Estimates, from a fitted model

# ML-estimated highest optical phonon frequency [cm-1]; ML-estimated fusion temperature [K]; ML-estimated thermal conductivity λ [W/(m K)]; ML-estimated Debye temperature [K]; ML-estimated formation enthalpy per atom [eV/atom]
Ba2EuO6V, 812 2100 2.56 330 -3.24
Br$_2$O$_5$ (P2$_1$/c, #14), 906 370 2.24 220 0.03
NiP$_5$, 489 1100 7.7 490 -0.25
ErAsO4, 899 1900 9.2 440 -2.72
Zr$_5$Ge$_2$P$_2$, 384 2200 6.2 380 -1.22
BaH$_2$CClO$_3$, 3133 850 1.56 290 -1.83
InGa$_{0.5}$Al$_{0.5}$Sb$_2$ (I$\bar{4}$2d, #122), 317 900 4.68 240 -0.19
O13S5Y2, 1185 660 2.30 270 -2.04
Cmce F, 1147 76 2.34 150 -0.22
V$_4$Te$_8$In, 267 1200 1.24 190 -0.48
NaTaS3, 414 1200 1.13 240 -1.17
LaH$_3$C$_6$O$_6$, 3064 780 2.10 340 -1.13
SmRb(AsS$_3$)$_2$, 422 940 0.71 200 -0.96
Dy$_2$Lu$_2$Co$_2$O$_9$, 704 2100 3.28 400 -3.04
Sr3Nb2ZnO9, 823 2000 2.09 400 -3.04
Ti$_3$N$_4$, 735 2200 7.1 770 -1.55